# Output of a DFT surrogate for materials that may not exist (not first-principles results)

We ran ML-r²SCAN+rVV10 with HSE06 band edges on a film of potassium zinc fluoride (100) on neodymium orthoborate (100), lattice match 2 (remark: 4f levels left out) and found that its valence offset (film less substrate) is -1.44 eV.

We ran ML-HSE06 with spin–orbit coupling on the AlAsSb (Sb content 6.25%)–InGaAs (In content 31.25%) heterointerface grown on GaAs(001) (remark: this method failed a lab check) and found that its electron barrier from the first layer into the second is -0.37 eV.